# ML estimates for known or invented materials (not calculations)

Ba3Co3In (Cmcm) | ML-r2SCAN meta-GGA | rms Fermi velocity: 2.58 ×10⁵ m/s
GaMg2Sn (P21/m) | ML-r2SCAN meta-GGA | rms Fermi velocity: 9.1 ×10⁵ m/s